Machine-learning estimates, not calculations

At the ML-predicted HSE06 level, calcium on the hafnium site next to an extra, interstitial iron atom in m-HfO2 shows a binding energy (positive if they attract) (Ca_Hf(-2) + Fe_i(+2) → Ca_Hf–Fe_i(0)) of 1.5 eV. According to ML-predicted HSE06, substitutional Fe on the Ge site as a nearest neighbour of a single N interstitial in rutile GeO2 has a binding energy when E_F lies at the valence band's top of -0.12 eV. According to ML-estimated HSE06, C on the O site next to a Ti_Zn substitution in wurtzite ZnO has a binding energy in the neutral charge state of 2.14 eV. According to estimated HSE06, the nearest-neighbour pair of an extra Cl atom between lattice sites and N substituting for O in rutile SnO2 has a fixed-charge binding energy (q = +5) of -0.81 eV. At the ML-HSE06 level, S replacing an O atom beside Mo on the Ti site in rutile (TiO2) shows a binding energy of the +6 complex of -0.4 eV. According to ML-estimated HSE06, the P_C-Sn_Si pair in 4H-SiC has a charge-neutral pair binding energy of -0.24 eV. According to ML-estimated HSE06, a Cu atom occupying an Y site next to Li on the Y site in cubic Y2O3 [Ia-3] has a charge-neutral pair binding energy of 1.53 eV. At the ML-estimated HSE06 level, Ge on Mg's site next to a vacancy of Mg in rock-salt MgO shows a charge-conserving binding energy for Ge_Mg(+2) + v_Mg(0) → Ge_Mg–v_Mg(+2) of 0.73 eV. At the ML-predicted HSE06 level, a manganese atom at an interstitial site beside chlorine substituting for oxygen in monoclinic ZrO2 [P21/c] shows a binding energy when E_F lies at the host's own trapped hole's level of -1.32 eV. At the surrogate HSE06 level, Sn on C's site next to interstitial Cl in diamond shows an energy lowering upon pairing, Sn_C(0) + Cl_i(-1) → Sn_C–Cl_i(-1) of 0.91 eV. At the surrogate HSE06 level, a nearest-neighbor pair of scandium on the silicon site and substitutional iron on the silicon sublattice in beta-Si3N4 shows a pair binding energy at total charge +1 of 0.63 eV. At the estimated HSE06 level, As on Ge's site next to Pt on Ge's site in Ge-I shows a fixed-charge binding energy (q = 0) of 0.59 eV. According to ML-estimated HSE06, a V_N vacancy next to a Cl_i interstitial in wurtzite AlN [P63mc] has a binding energy associated with v_N(0) + Cl_i(-1) → v_N–Cl_i(-1) of 1.81 eV. At the surrogate HSE06 level, Ag on Hf's site next to Na on Hf's site in HfZrO4 [Pc] (an ordered alloy) shows a binding energy (positive if they attract) (Ag_Hf(-3) + Na_Hf(-3) → Ag_Hf–Na_Hf(-6)) of -1.11 eV. At the estimated HSE06 level, the Zr_La substitutional defect next to the Nb_La substitutional defect in hexagonal La2O3 [P-3m1] shows a binding energy (attraction positive) for Nb_La(+1) + Zr_La(+1) → Nb_La–Zr_La(+2) of 0.2 eV. According to ML-predicted HSE06, an Al atom occupying a Si site next to Se in place of one O atom in HfSiO4 [I41/amd] has a complex binding energy for total charge +1 of 1.55 eV. According to ML-HSE06, a nearest-neighbor pair of a manganese atom at an interstitial site and interstitial manganese in cuprite (Cu2O) has a neutral binding energy of 0.94 eV. At the ML-predicted HSE06 level, Sr on the Ga site next to substitutional Ti on the Ga sublattice in β-Ga2O3 shows an energy gain upon Sr_Ga(-1) + Ti_Ga(+1) → Sr_Ga–Ti_Ga(0) of 0.67 eV. At the surrogate HSE06 level, C at an interstitial site directly beside Al at a site normally held by Sc in cubic Sc2O3 [Ia-3] shows a binding energy of the complex formed via Al_Sc(0) + C_i(+2) → Al_Sc–C_i(+2) of 1.35 eV. At the ML-HSE06 level, Zr substituting for Al as a nearest neighbour of one Sn atom in place of a host Al atom in α-Al2O3 [R-3c] shows a neutral binding energy of 2.07 eV. At the surrogate HSE06 level, Fe substituting for Zr paired with an extra, interstitial Li atom in zircon (ZrSiO4) shows a defect-pair binding energy for Fe_Zr(0) + Li_i(+1) → Fe_Zr–Li_i(+1) of 0.35 eV. At the ML-estimated HSE06 level, an aluminum atom occupying a germanium site paired with beryllium replacing a germanium atom in SiGe, ordered as zinc blende (the real alloy is random) shows a binding energy for E_F pinned at the conduction band's bottom of -0.64 eV. At the ML-HSE06 level, Hf on Mo's site next to W on Mo's site in molybdenite (MoS2) [P63/mmc] shows a binding energy at E_F = the valence band's top of -0.07 eV. According to surrogate HSE06, the C_O-O_i pair in bixbyite In2O3 has a pair binding energy at total charge +4 of 3.01 eV. At the ML-estimated HSE06 level, a complex of a single Mo atom replacing Ga and substitutional Zn on the Ga site at nearest-neighbour separation in alpha-GaN shows a fixed-charge binding energy (q = +2) of 1.38 eV. At the ML-estimated HSE06 level, the Na_Al-Ni_i pair in zinc-blende AlAs shows a Fermi-level-dependent binding energy at the valence band's top of 0.86 eV. At the ML-HSE06 level, a Se_S substitution next to Ta substituting for W in 2H-WS2 [P63/mmc] shows a binding energy of the -1 complex of -0.06 eV. At the estimated HSE06 level, the Al-on-Ga substitution directly beside Zr on the Ga sublattice in zinc-blende GaP shows a stabilization energy of the pair in Al_Ga(0) + Zr_Ga(0) → Al_Ga–Zr_Ga(0) of 0.05 eV. At the ML-predicted HSE06 level, the first-neighbour pair formed by a single S atom replacing N and Cl substituting for O in sinoite (Si2N2O) shows a complex binding energy for total charge 0 of 1.07 eV. At the estimated HSE06 level, interstitial H in the first coordination shell of the Si_Zn substitutional defect in zinc-blende ZnS shows a binding energy (positive if they attract) (Fermi level at the valence band's top) of -0.77 eV. At the ML-HSE06 level, a sodium atom at an interstitial site beside a palladium atom occupying a silicon site in diamond cubic Si [Fd-3m] shows a binding energy (attraction positive) for Pd_Si(-1) + Na_i(+1) + e⁻ → Pd_Si–Na_i(-1) of 0.78 eV. According to estimated HSE06, one Be atom in place of a host La atom in the first coordination shell of Y at a site normally held by La in rhombohedral perovskite LaAlO3 has an association energy for Be_La(-3) + Y_La(0) → Be_La–Y_La(-3) of 0.11 eV.